Values estimated by a neural network for materials that may not exist (not first-principles results)

Crystal & Symmetry & Theory & Real part of the relative permittivity at 633 nm \\
\hline
Y3IrCuAlIn3 & P-6 & ML-r2SCAN & -1.4 \\